Surrogate-model predictions

Q: What does surrogate r2SCAN+rVV10 give for Ir(100) covered by YRh$_{2}$(110)?
A: The work of separation is 4.5 J/m².

Task: estimate the surrogate r2SCAN+rVV10 result for BaAg$_{5}$(0001) covered by V$_{3}$Ge(111).
Answer: work of separation 2.5 J/m²

Task: estimate the surrogate r2SCAN+rVV10 result for Fm-3m HfC(100) on Cmc21 BaMgF4(010) (remark: this method failed a lab check: work of separation).
Answer: work of separation 0.6 J/m²

Q: What does surrogate r2SCAN+rVV10 give for P21/m HfTe3(001) on Pm-3m MgAg(110)?
A: The work of separation is 0.9 J/m².

Task: estimate the surrogate r2SCAN+rVV10 result for Ag$_{2}$ZnSiS$_{4}$(010) covered by SrAgP(0001).
Answer: work of separation 0.8 J/m²

Q: What does surrogate r2SCAN+rVV10 give for HfSi$_{2}$(001) covered by ZrC(100)?
A: The work of separation is 2.3 J/m².

Task: estimate the surrogate r2SCAN+rVV10 result for Zr$_{3}$AlN(001) covered by TiB$_{2}$(10$\bar{1}$1).
Answer: work of separation 3.2 J/m²

Q: What does surrogate r2SCAN+rVV10 give for ScAl$_{3}$(111) covered by TaRu(101)?
A: The work of separation is 3.5 J/m².

Q: What does surrogate r2SCAN+rVV10 give for AgInS$_{2}$(110) covered by Ni$_{2}$In$_{3}$(10$\bar{1}$0) (remark: this method failed a lab check: work of separation)?
A: The work of separation is 1.5 J/m².

Q: What does surrogate r2SCAN+rVV10 give for PdGe(011) covered by Pt$_{2}$Te$_{3}$(0001)?
A: The work of separation is 0.8 J/m².

Task: estimate the surrogate r2SCAN+rVV10 result for Ir$_{4}$Si$_{5}$(001) covered by VB(010).
Answer: work of separation 4.8 J/m²

Task: estimate the surrogate r2SCAN+rVV10 result for V$_{3}$B$_{4}$(001) covered by Lu(0001).
Answer: work of separation 3.9 J/m²

Q: What does surrogate r2SCAN+rVV10 give for Cmcm Zr3AlN(001) on Pm-3m ZrRh3(110)?
A: The work of separation is 4.7 J/m².

Q: What does surrogate r2SCAN+rVV10 give for I-43d Cu15Si4(110) on Pm-3m LaCd(110)?
A: The work of separation is 2.5 J/m².

Task: estimate the surrogate r2SCAN+rVV10 result for the interface between Ba(110) and rock salt-structured TaC(001) (remark: this method has passed no lab check, and failed one on pairs that react).
Answer: work of separation 1.4 J/m²

Q: What does surrogate r2SCAN+rVV10 give for Cr$_{3}$C$_{2}$(001) covered by V(100)?
A: The work of separation is 4.9 J/m².